Learned estimates of DFT results.

Task: estimate the ML-r²SCAN result for Ba3LaAu4 (No. 123).
Answer: plasma energy ħω_p 4.33 eV

Task: estimate the ML-r²SCAN+U result for the (0 1 -1) SrCaMn(PO4)2 surface (No. 2).
Answer: VBM depth below vacuum 5.92 eV

Q: What does ML-r²SCAN give for Te0.42Si0.38Se0.2 glass (remark: a learned potential made the glass)?
A: The total dielectric constant (electronic + ionic) is 8.8.

Q: What does an ML model of a dielectric-dependent hybrid + spin-orbit coupling give for a β-(In0.125Ga0.875)2O3/β-(Al0.75In0.25)2O3 heterostructure, pseudomorphic on β-AlGaO3(−201) (remark: this method failed a lab check)?
A: The conduction band discontinuity ΔE_c (positive if higher in the second layer) is 1.03 eV.